Rh₃Si₂Y (P6/mmm), one rhodium and one yttrium atom with their lattice sites swapped, charge: 0
functional: ML-r²SCAN
total energy change on exchanging the positions of two nearby atoms: 4.76 eV